Te5Mo3WN [Pm] | ML-r2SCAN | bulk modulus: 36.8 GPa
beryllium yttrium sulfide BeY2S4 [P2/m, monoclinic] | ML-r²SCAN+rVV10 | bulk modulus: 66 GPa